Note: every value here is a machine-learned estimate of the named method's result; none was calculated or measured. Some random noise has been added.

Surrogate r2SCAN+rVV10 puts the impurity-modified work of separation for a layer of Ni(001) on a substrate of corundum-structured Al$_{2}$O$_{3}$(11$\bar{2}$0) with 9.8 atoms/nm² of magnesium sandwiched between them (remark: this method failed a lab check: a work of adhesion's change between two substrates) at about 1.7 J/m².
Q: What is the surrogate r2SCAN+rVV10 interfacial work of separation (both surfaces relaxed, impurity retained by the one that binds it more strongly) for the TiN(001)/Si$_{2}$N$_{2}$O(110) interface with 4.8 atoms of chlorine per square nanometre (remark: this method failed its lab check)? A: 0.7 J/m².
The surrogate r2SCAN number for the relaxed separation work (lower of the values for leaving the impurity on the film or on the substrate) of the interface between Cu(001) and TiN(001) containing 0.77 ML of sulfur (remark: not checked against measurements) is 0.8 J/m².
We report the surrogate r2SCAN relaxed adhesion energy (work per area to split the interface, minimized over which surface keeps the impurity) for an interface holding chlorine at 6.3 atoms per nm² between Pt(111) and IrO$_{2}$(110) (remark: not checked against measurements) as 0.8 J/m².
The surrogate r2SCAN+rVV10 value of the film-substrate work of separation (including relaxation, with the impurity remaining on the surface where it is more stable) for CeO$_{2}$(111) coated with Co(0001), with oxygen at a dose of 3.9e14 cm^-2 at the boundary (remark: this method failed a lab check: a work of adhesion's change between two substrates) is 1.12 J/m².
Based on surrogate r2SCAN+rVV10, the interfacial work of separation for Re(0001) on VB(111) with 2/3 ML of hydrogen between them (remark: this method has passed no lab check, and failed one on pairs that react) is estimated at 3.7 J/m².
Turning to Bi(0001) in contact with MoSi$_{2}$(110) across an interface containing 11.3 atoms/nm² of titanium (remark: not checked against measurements), the surrogate r2SCAN relaxed film-substrate work of separation amounts to 2.42 J/m².
The surrogate r2SCAN+rVV10 data give the relaxed work of separation for the Ag(111)/Ti-ended Ti$_{2}$SC(0001) interface with nitrogen at 1 monolayer coverage (remark: this method has passed no lab check, and failed one on pairs that react) as about 0.9 J/m².
The surrogate r2SCAN+rVV10 functional places the relaxed interfacial work of separation for the Ru(0001)/B-ended HfB$_{2}$(0001) junction incorporating boron impurities at 1.3e15 cm⁻² (remark: this method has passed no lab check, and failed one on pairs that react) at 4.3 J/m².
The surrogate r2SCAN+rVV10 prediction for the work of separation (relaxed separated slabs minus the joined interface, per unit area, with the impurity on its preferred side) of Nb(110) on TiAl-ended Ti$_{3}$AlN(111) with 7.4 atoms/nm² of manganese where the two meet (remark: this method has passed no lab check, and failed one on pairs that react) is 4.65 J/m².
The relaxed film-substrate work of separation obtained with surrogate r2SCAN for the Ni(001)/MgO(001) stack with 1/2 ML of oxygen between the layers (remark: not checked against measurements) is about 0.54 J/m².
Question: For W$_{5}$Si$_{3}$(101) covered first with a sheet density of 5.8e14 sulfur atoms per cm² and then with Cu(001) (remark: this method has passed no lab check, and failed one on pairs that react), what is the relaxed separation work in surrogate r2SCAN+rVV10? Answer: 1.5 J/m².
For the Mo(110)/LaAlO$_{3}$(10$\bar{1}$0) boundary decorated with chlorine at 8.6 atoms per nm² (remark: not checked against measurements), the work of separation (relaxed separated slabs minus the joined interface, per unit area, with the impurity on its preferred side) expected from surrogate r2SCAN is 0.08 J/m².
The surrogate r2SCAN+rVV10 value of the interfacial work of separation for the Sn(100)/β-gallia-structured Ga$_{2}$O$_{3}$(100) interface after the addition of chlorine at 1.00 monolayer coverage (remark: this method failed a lab check: a work of adhesion's change between two substrates) is 0.5 J/m².
The surrogate r2SCAN+rVV10 data give the work of separation for Ni$_{2}$B(101) coated with Ru(0001), with 0.60 ML of hydrogen at the boundary (remark: this method has passed no lab check, and failed one on pairs that react) as 3.59 J/m².
